# Approximate values from a learned model (not first-principles results)

formula & symmetry & functional & remark & result \\
\hline
2L-SrBr2O4 & - & ML-r²SCAN+rVV10 & this method failed a lab check & interlayer separation energy 0.370 J m⁻² \\
interface between VNi3 and Si(110), with segregated Pd & - & ML-r²SCAN with HSE06 band edges & this method failed a lab check & n-type barrier height 0.64 eV \\
BeTe2Zn (213) & I-42d & ML-r2SCAN & - & ionisation energy 5.50 eV \\
Mg3Sb2(10-11) (P-3m1)/Pb2OClF(010) (Cmme) & - & ML-r²SCAN+rVV10 & this method failed a lab check & work of interfacial separation 0.44 J m⁻² \\
bixbyite-structured Sc2O3(110)/Zn(0001) interface & - & ML-r²SCAN+rVV10 & this method failed a lab check & work of separation (WoS) 0.82 J m⁻² \\
a-Ag0.17As0.25S0.58 & - & ML-r2SCAN & a learned potential made the glass & ε(0) 13.9 \\
amorphous Mo58Nb35Zr7 oxide & - & ML-r²SCAN with HSE06's shift & a learned potential made the glass; this method failed a lab check & predicted Tauc bandgap E_g 3.97 eV \\
F8OPa2 & Immm & ML-HSE06 & - & predicted band gap 5.57 eV \\
WB2(10-12) (P63/mmc)/Pd2B(010) (Pnnm) & - & ML-r²SCAN+rVV10 & this method failed a lab check & work of interfacial separation 3.12 J m⁻² \\
ScGa3 on Ga2AsP(110) & - & ML-r2SCAN & - & interface energy per unit area 0.56 J m⁻² \\
amorphous silicon strontium oxynitride (Sr/(Si+Sr) = 0.18, N/(N+O) = 0.8) & - & ML-r²SCAN with HSE06's shift & a learned potential made the glass; this method failed a lab check & predicted Tauc bandgap E_g 4.49 eV \\
Sr3YCoCu3 & P2/c & ML-r2SCAN & - & predicted band gap 0.00 eV \\